{"formula": "TaC (100)/PdSe₂ monolayer", "xc": "ML-r2SCAN+rVV10 with HSE06 band edges", "remark": "this method failed a lab check", "barrier height ΦBn [eV]": 0.8}
{"formula": "ZrTe₂/ZrNCl monolayer", "xc": "ML-r2SCAN+rVV10 with HSE06 band edges", "remark": "this method failed a lab check", "barrier height ΦBn [eV]": 0.4}
{"formula": "NiAl (110)/PdS₂ monolayer", "xc": "ML-r2SCAN+rVV10 with HSE06 band edges", "remark": "this method failed a lab check", "barrier height ΦBn [eV]": 0.8}
{"formula": "Ni (111)/PdS₂ monolayer", "xc": "ML-r2SCAN+rVV10 with HSE06 band edges", "remark": "this method failed a lab check", "barrier height ΦBn [eV]": 0.8}
{"formula": "Al (111)/GaS monolayer", "xc": "ML-r2SCAN+rVV10 with HSE06 band edges", "remark": "this method failed a lab check", "barrier height ΦBn [eV]": 0.6}
{"formula": "monolayer SnSe2 on Cu(100)", "xc": "ML-r2SCAN+rVV10 with HSE06 band edges", "remark": "this method failed a lab check", "barrier height ΦBn [eV]": 0.1}
{"formula": "Cu (111)/InSe monolayer", "xc": "ML-r2SCAN+rVV10 with HSE06 band edges", "remark": "this method failed a lab check", "barrier height ΦBn [eV]": 0.2}
{"formula": "Mg (0001)/WS₂ monolayer", "xc": "ML-r2SCAN+rVV10 with HSE06 band edges", "remark": "this method failed a lab check", "barrier height ΦBn [eV]": 0.4}
{"formula": "Mo (110)/MoSe₂ monolayer", "xc": "ML-r2SCAN+rVV10 with HSE06 band edges", "remark": "this method failed a lab check", "barrier height ΦBn [eV]": 0.8}
{"formula": "monolayer GaS on Ru(0001)", "xc": "ML-r2SCAN+rVV10 with HSE06 band edges", "remark": "this method failed a lab check", "barrier height ΦBn [eV]": 0.8}
{"formula": "monolayer GaSe on Au(111)", "xc": "ML-r2SCAN+rVV10 with HSE06 band edges", "remark": "this method failed a lab check", "barrier height ΦBn [eV]": 1.0}
{"formula": "Os (0001)/MoSi₂N₄ monolayer", "xc": "ML-r2SCAN+rVV10 with HSE06 band edges", "remark": "this method failed a lab check", "barrier height ΦBn [eV]": 1.0}
{"formula": "HfTe₂/GeSe monolayer", "xc": "ML-r2SCAN+rVV10 with HSE06 band edges", "remark": "this method failed a lab check", "barrier height ΦBn [eV]": 1.6}
{"formula": "monolayer PtSe2 on Ti(10-11)", "xc": "ML-r2SCAN+rVV10 with HSE06 band edges", "remark": "this method failed a lab check", "barrier height ΦBn [eV]": 1.7}
{"formula": "RuAl (110)/Bi₂Te₃ monolayer", "xc": "ML-r2SCAN+rVV10 with HSE06 band edges", "remark": "this method failed a lab check", "barrier height ΦBn [eV]": -0.5}
{"formula": "VTe₂/BiOI monolayer", "xc": "ML-r2SCAN+rVV10 with HSE06 band edges", "remark": "this method failed a lab check", "barrier height ΦBn [eV]": 0.0}
{"formula": "RhTe₂/Bi₂Te₃ monolayer", "xc": "ML-r2SCAN+rVV10 with HSE06 band edges", "remark": "this method failed a lab check", "barrier height ΦBn [eV]": -0.2}
{"formula": "monolayer GeSe on Sb(0001)", "xc": "ML-r2SCAN+rVV10 with HSE06 band edges", "remark": "this method failed a lab check", "barrier height ΦBn [eV]": 1.0}
{"formula": "NbSe₂/MoSSe monolayer (S side down)", "xc": "ML-r2SCAN+rVV10 with HSE06 band edges", "remark": "this method failed a lab check", "barrier height ΦBn [eV]": 1.2}
{"formula": "Pb (100)/SnSe monolayer", "xc": "ML-r2SCAN+rVV10 with HSE06 band edges", "remark": "this method failed a lab check", "barrier height ΦBn [eV]": 0.6}
{"formula": "Fe (110)/phosphorene monolayer", "xc": "ML-r2SCAN+rVV10 with HSE06 band edges", "remark": "this method failed a lab check", "barrier height ΦBn [eV]": 0.6}
{"formula": "TiTe₂/PdS₂ monolayer", "xc": "ML-r2SCAN+rVV10 with HSE06 band edges", "remark": "this method failed a lab check", "barrier height ΦBn [eV]": 1.0}
{"formula": "1T-TaSe₂/TiS₃ monolayer", "xc": "ML-r2SCAN+rVV10 with HSE06 band edges", "remark": "this method failed a lab check", "barrier height ΦBn [eV]": 0.5}
{"formula": "Pd (100)/MoSe₂ monolayer", "xc": "ML-r2SCAN+rVV10 with HSE06 band edges", "remark": "this method failed a lab check", "barrier height ΦBn [eV]": 1.0}
{"formula": "Ti₃C₂Cl₂/WSi₂N₄ monolayer", "xc": "ML-r2SCAN+rVV10 with HSE06 band edges", "remark": "this method failed a lab check", "barrier height ΦBn [eV]": 1.9}
{"formula": "monolayer PdS2 on AuAl2(111)", "xc": "ML-r2SCAN+rVV10 with HSE06 band edges", "remark": "this method failed a lab check", "barrier height ΦBn [eV]": 0.7}
{"formula": "CoSi₂ (110)/Sb₂Te₃ monolayer", "xc": "ML-r2SCAN+rVV10 with HSE06 band edges", "remark": "this method failed a lab check", "barrier height ΦBn [eV]": -0.1}
{"formula": "Bi (011̄2)/Bi₂Te₃ monolayer", "xc": "ML-r2SCAN+rVV10 with HSE06 band edges", "remark": "this method failed a lab check", "barrier height ΦBn [eV]": -0.7}
{"formula": "CoSi₂ (110)/WSe₂ monolayer", "xc": "ML-r2SCAN+rVV10 with HSE06 band edges", "remark": "this method failed a lab check", "barrier height ΦBn [eV]": 0.9}
{"formula": "Ti₂CCl₂/BiOBr monolayer", "xc": "ML-r2SCAN+rVV10 with HSE06 band edges", "remark": "this method failed a lab check", "barrier height ΦBn [eV]": -0.1}
{"formula": "IrO₂ (110)/arsenene monolayer", "xc": "ML-r2SCAN+rVV10 with HSE06 band edges", "remark": "this method failed a lab check", "barrier height ΦBn [eV]": 0.7}
{"formula": "HfTe₂/ZrNCl monolayer", "xc": "ML-r2SCAN+rVV10 with HSE06 band edges", "remark": "this method failed a lab check", "barrier height ΦBn [eV]": 0.3}